{"compound": "AlAs/In0.125Al0.3125Ga0.5625As on Zn0.4375Mg0.5625S(110)", "method": "ML-HSE06 + SOC", "remark": "this method failed a lab check", "electron barrier from AlAs into In0.125Al0.3125Ga0.5625As [eV]": 0.24}
{"compound": "AlAsSb (43.75% Sb)/GaP, coherently strained to (001)-oriented InP", "method": "ML-HSE06 + SOC", "remark": "this method failed a lab check", "electron barrier from AlAs0.5625Sb0.4375 into GaP [eV]": -0.50}
{"compound": "CdSe/ZnSeTe (6.25% Te), coherently strained to (001)-oriented InAs0.1875P0.8125", "method": "ML-HSE06 + SOC", "remark": "this method failed a lab check", "electron barrier from CdSe into ZnSe0.9375Te0.0625 [eV]": 0.69}
{"compound": "InGaP (31.25% In)/InAlP (18.75% In), coherently strained to (001)-oriented GaAs", "method": "ML-HSE06 + SOC", "remark": "this method failed a lab check", "electron barrier from In0.3125Ga0.6875P into In0.1875Al0.8125P [eV]": -0.37}
{"compound": "InAsP (18.75% P)/AlGaAs (87.5% Al), coherently strained to (001)-oriented GaAs", "method": "ML-HSE06 + SOC", "remark": "this method failed a lab check", "electron barrier from InAs0.8125P0.1875 into Al0.875Ga0.125As [eV]": 0.74}
{"compound": "InGaAs (31.25% In)/InAlP (56.25% In), coherently strained to (001)-oriented In0.3Ga0.7As", "method": "ML-HSE06 + SOC", "remark": "this method failed a lab check", "electron barrier from In0.3125Ga0.6875As into In0.5625Al0.4375P [eV]": 0.60}
{"compound": "Si/GaPSb (6.25% Sb), coherently strained to (001)-oriented GaAs", "method": "ML-HSE06 + SOC", "remark": "this method failed a lab check", "electron barrier from Si into GaP0.9375Sb0.0625 [eV]": 0.66}
{"compound": "ZnMgSe (18.75% Zn)/CdSe, coherently strained to (001)-oriented InP", "method": "ML-HSE06 + SOC", "remark": "this method failed a lab check", "electron barrier from Zn0.1875Mg0.8125Se into CdSe [eV]": -1.16}
{"compound": "MgSTe (25% Te)/AlAs, coherently strained to (001)-oriented MgS0.75Te0.25", "method": "ML-HSE06 + SOC", "remark": "this method failed a lab check", "electron barrier from MgS0.75Te0.25 into AlAs [eV]": -0.30}
{"compound": "AlAs/ZnSeTe (6.25% Te), coherently strained to (110)-oriented GaAs", "method": "ML-HSE06 + SOC", "remark": "this method failed a lab check", "electron barrier from AlAs into ZnSe0.9375Te0.0625 [eV]": -0.16}
{"compound": "Al0.25Ga0.75N/Mg0.3125Zn0.6875O on GaN(0001)", "method": "ML-HSE06 + SOC", "remark": "this method failed a lab check", "electron barrier from Al0.25Ga0.75N into Mg0.3125Zn0.6875O [eV]": -0.25}
{"compound": "In0.1875Al0.125Ga0.6875As0.8125P0.1875/GaAs, coherently strained to (001)-oriented Al0.6875Ga0.3125As", "method": "ML-HSE06 + SOC", "remark": "this method failed a lab check", "electron barrier from In0.1875Al0.125Ga0.6875As0.8125P0.1875 into GaAs [eV]": -0.04}
{"compound": "In0.5Ga0.5As0.5P0.5/In0.25Ga0.75P on GaAs(001)", "method": "ML-HSE06 + SOC", "remark": "this method failed a lab check", "electron barrier from In0.5Ga0.5As0.5P0.5 into In0.25Ga0.75P [eV]": 0.34}
{"compound": "In0.1875Al0.25Ga0.5625As/In0.4375Al0.5625As on GaP(001)", "method": "ML-HSE06 + SOC", "remark": "this method failed a lab check", "electron barrier from In0.1875Al0.25Ga0.5625As into In0.4375Al0.5625As [eV]": -0.22}
{"compound": "Al0.5Ga0.5As0.4375P0.5625/In0.75Ga0.25As0.4375P0.5625, coherently strained to (001)-oriented Si0.25Ge0.75", "method": "ML-HSE06 + SOC", "remark": "this method failed a lab check", "electron barrier from Al0.5Ga0.5As0.4375P0.5625 into In0.75Ga0.25As0.4375P0.5625 [eV]": -0.35}
{"compound": "GaAsP (56.25% P)/GaAsP (31.25% P), coherently strained to (110)-oriented In0.125Ga0.875P", "method": "ML-HSE06 + SOC", "remark": "this method failed a lab check", "electron barrier from GaAs0.4375P0.5625 into GaAs0.6875P0.3125 [eV]": -0.08}
{"compound": "In0.4375Al0.5625As0.5P0.5/In0.6875Ga0.3125As0.5P0.5, coherently strained to (001)-oriented InP", "method": "ML-HSE06 + SOC", "remark": "this method failed a lab check", "electron barrier from In0.4375Al0.5625As0.5P0.5 into In0.6875Ga0.3125As0.5P0.5 [eV]": -0.59}
{"compound": "InAsP (87.5% P)/InGaAs (25% In), coherently strained to (001)-oriented InP", "method": "ML-HSE06 + SOC", "remark": "this method failed a lab check", "electron barrier from InAs0.125P0.875 into In0.25Ga0.75As [eV]": -0.20}
{"compound": "In0.5625Ga0.4375As0.3125P0.6875/In0.1875Ga0.8125As0.3125P0.6875, coherently strained to (001)-oriented GaP", "method": "ML-HSE06 + SOC", "remark": "this method failed a lab check", "electron barrier from In0.5625Ga0.4375As0.3125P0.6875 into In0.1875Ga0.8125As0.3125P0.6875 [eV]": 0.25}
{"compound": "GaAsSb (62.5% Sb)/InGaSb (6.25% In), coherently strained to (110)-oriented Cd0.5Mg0.5Se", "method": "ML-HSE06 + SOC", "remark": "this method failed a lab check", "electron barrier from GaAs0.375Sb0.625 into In0.0625Ga0.9375Sb [eV]": 0.41}
{"compound": "InP/Si0.75Ge0.25 on InP(001)", "method": "ML-HSE06 + SOC", "remark": "this method failed a lab check", "electron barrier from InP into Si0.75Ge0.25 [eV]": -0.36}
{"compound": "In0.4375Al0.1875Ga0.375As0.5Sb0.5/In0.1875Al0.375Ga0.4375Sb, coherently strained to (001)-oriented Al0.875Ga0.125Sb", "method": "ML-HSE06 + SOC", "remark": "this method failed a lab check", "electron barrier from In0.4375Al0.1875Ga0.375As0.5Sb0.5 into In0.1875Al0.375Ga0.4375Sb [eV]": 0.65}
{"compound": "InGaAs (62.5% In)/Al0.5Ga0.5As0.5Sb0.5, coherently strained to (001)-oriented In0.375Al0.625As", "method": "ML-HSE06 + SOC", "remark": "this method failed a lab check", "electron barrier from In0.625Ga0.375As into Al0.5Ga0.5As0.5Sb0.5 [eV]": 1.05}
{"compound": "SiGe (65.625% Ge)/SiGe (25% Ge), coherently strained to (001)-oriented Si0.875Sn0.125", "method": "ML-HSE06 + SOC", "remark": "this method failed a lab check", "electron barrier from Si0.34375Ge0.65625 into Si0.75Ge0.25 [eV]": -0.38}
{"compound": "InGaAs (31.25% In)/AlGaAs (87.5% Al), coherently strained to (001)-oriented AlAs", "method": "ML-HSE06 + SOC", "remark": "this method failed a lab check", "electron barrier from In0.3125Ga0.6875As into Al0.875Ga0.125As [eV]": 0.49}
{"compound": "Al0.6875Ga0.3125Sb/GaAs0.0625Sb0.9375 on In0.625Al0.375As(001)", "method": "ML-HSE06 + SOC", "remark": "this method failed a lab check", "electron barrier from Al0.6875Ga0.3125Sb into GaAs0.0625Sb0.9375 [eV]": -0.13}
{"compound": "GeSn (3.125% Sn)/SiGe (71.875% Ge), coherently strained to (001)-oriented Si0.75Ge0.25", "method": "ML-HSE06 + SOC", "remark": "this method failed a lab check", "electron barrier from Ge0.96875Sn0.03125 into Si0.28125Ge0.71875 [eV]": -0.10}
{"compound": "In0.1875Al0.8125As/Si0.125Ge0.875 on GaAs(001)", "method": "ML-HSE06 + SOC", "remark": "this method failed a lab check", "electron barrier from In0.1875Al0.8125As into Si0.125Ge0.875 [eV]": -0.09}
{"compound": "Al0.75Ga0.25Sb/In0.8125Al0.1875As on InAs(001)", "method": "ML-HSE06 + SOC", "remark": "this method failed a lab check", "electron barrier from Al0.75Ga0.25Sb into In0.8125Al0.1875As [eV]": -1.13}
{"compound": "Ge/ZnS, coherently strained to (110)-oriented ZnSe", "method": "ML-HSE06 + SOC", "remark": "this method failed a lab check", "electron barrier from Ge into ZnS [eV]": 0.01}
{"compound": "ZnO/AlGaN (6.25% Al), coherently strained to (0001)-oriented ZnO", "method": "ML-HSE06 + SOC", "remark": "this method failed a lab check", "electron barrier from ZnO into Al0.0625Ga0.9375N [eV]": 0.36}
{"compound": "MgSSe (93.75% Se)/InAs, coherently strained to (001)-oriented GaSb", "method": "ML-HSE06 + SOC", "remark": "this method failed a lab check", "electron barrier from MgS0.0625Se0.9375 into InAs [eV]": -1.34}